Output of a DFT surrogate for possibly hypothetical materials:

amorphous Si68Sc23Al9 oxide / ML-r2SCAN meta-GGA (remark: a learned potential made the glass) / per-atom formation energy -3.08 eV atom⁻¹
amorphous Ge10Ga6Te42Se42 / ML-r²SCAN+D3 (remark: a learned potential made the glass) / per-atom formation energy -0.07 eV atom⁻¹
amorphous As88Y12 oxide / ML-r2SCAN meta-GGA (remark: a learned potential made the glass) / per-atom formation energy -2.00 eV atom⁻¹
amorphous As31Ga11S41Se17 / ML-r²SCAN+D3 (remark: a learned potential made the glass) / per-atom formation energy -0.19 eV atom⁻¹